# Machine-learning estimates for known or invented materials

At the ML-r2SCAN meta-GGA level, At4GaC2Sb (P-6m2) shows an estimated band gap including spin-orbit coupling of 0.13 eV.
According to ML-r2SCAN meta-GGA, Ga3AlCa4 (P-4n2) has an estimated band gap including spin-orbit coupling of 0.00 eV.